# Properties predicted by machine learning for real and hypothetical materials (not calculations)

* Bi(0001)/Sr-terminated SrHfO3(101) interface: ML-r²SCAN+rVV10 (remark: this method failed a lab check) work of separation 0.38 J m-2
* Cu2ZnSnSe4 [I-4], Li on Zn's site: ML-r²SCAN with HSE06 band edges (remark: further charges may be stable) (0/−) thermodynamic transition level above the valence band edge 0.02 eV